compound; symmetry; case; method; remark; result
VAu7Bi4Ga12; R-3; (01-12) surface; ML-RPBE; -; adsorption energy of C by RPBE 3.55 eV
melt-quenched amorphous Si0.54La0.39Al0.07O1.77; -; -; ML-r2SCAN+rVV10; a learned potential made the glass; formation energy -3.35 eV/atom
C10H10F3NO7; #2; -; ML-r2SCAN+rVV10; -; mean electron mass 9.7 electron masses
Ni3NbC2As2; #156; -; ML-DFT (r2SCAN); -; energy of formation -0.16 eV per atom
BaGa6Te10; I-4; -; ML-r2SCAN+rVV10; -; hole mass 0.97 m_e
KLiThSe3; #63; -; ML-r2SCAN+rVV10; -; bulk modulus 28.8 GPa
Ce2O3; #12; at 300 kelvin; ML-r2SCAN+rVV10; -; isotopically pure lattice thermal conductivity 3.20 W/(m K)
GaN(10-10)/LaC2 interface; -; -; ML-DFT (r2SCAN); -; interface energy 0.67 J/m²
crystalline MoTiN2 on amorphous HfO2; -; -; ML-DFT (r2SCAN); "a learned potential made the glass; this method failed a lab check"; effective work function 3.83 eV
Na2MnTeS4; I-4; -; ML-DFT (r2SCAN); -; estimated band gap 0.81 eV
CaYFe2Ag6Pt2; #123; -; ML-DFT (r2SCAN); -; shear modulus 34.9 GPa
DyHo3S6; #11; at 300 kelvin; ML-DFT (r2SCAN); -; isotopically pure lattice thermal conductivity 3.3 W/(m K)